Approximate values from a learned model for real and hypothetical materials

[an ML model of a learned potential] Se53Sb26Si21 glass: ρ_mass = 4.1 g/cc
[an ML model of the study of adsorption in HSE06+D4 (starting from r2SCAN's structures)] RhPd2 (No. 71), (101)-oriented surface: H adsorption energy (HSE06+D4) = -0.7 eV
[ML-rev-vdW-DF2] Ta5Ti4AlInS16 (F-43m): estimated energy gap = 0.0 eV
[ML-r2SCAN meta-GGA] Mg3Ni2 (No. 213): electrical resistivity at 300 K = 19 μΩ·cm
[ML-r2SCAN+rVV10] Al2O3/ZnO-doped SnO2 glass (15.6 mol% Al2O3 and 5.8 mol% ZnO) (remark: a learned potential made the glass): mass density ρ_m = 5.9 g/cc
[ML-r2SCAN meta-GGA] SnLaZnTl (No. 216): compression modulus = 55 GPa
[ML-r2SCAN+rVV10] AgAlP2Se6 bilayer (remark: this method failed a lab check): work of separation W_sep = 0.26 J/m²
[ML-r2SCAN meta-GGA] YZn12/gallium arsenide (001) Schottky junction: energy per unit interface area = 0.6 J/m²
[ML-r2SCAN with HSE06 band edges] ScNi on AlP(001) (remark: this method failed a lab check): n-type barrier height = 0.3 eV
[ML-r2SCAN meta-GGA] AsPO4 (No. 11), (010)-oriented surface, from the bulk band edges: valence band maximum below the vacuum level = 8.7 eV
[ML-r2SCAN with HSE06 band edges] Sr2Bi2O7 (No. 74), substitutional vanadium impurity at the Bi site (remark: further charges may be stable): E(0/−1) - E_VBM = 1.9 eV
[ML-r2SCAN+rVV10 with HSE06 band edges] ML palladium diselenide contacted by aluminum(100) (remark: this method failed a lab check): n-type barrier height = 1.1 eV